# Surrogate-model predictions for materials that may not exist

Task: estimate the ML-r²SCAN+rVV10 result for monoclinic Ca4InSb13P6 in C2/m.
Answer: real part ε1 of the complex permittivity for 633 nm light 8.1

Q: What does ML-r2SCAN meta-GGA give for rhombohedral intermetallic Ca3Au4In in R-3m?
A: The real part ε1 of the complex permittivity for 633 nm light is -12.9.